{"formula": "Y4Ag3Rh", "sg": "Pm, #6", "xc": "ML-DFT (r2SCAN)", "imaginary part of the dielectric function at 633 nm": 13.3}
{"formula": "HfTiAl5Zn6Cr", "sg": "Immm, #71", "xc": "ML-DFT (r2SCAN)", "imaginary part of the dielectric function at 633 nm": 28.6}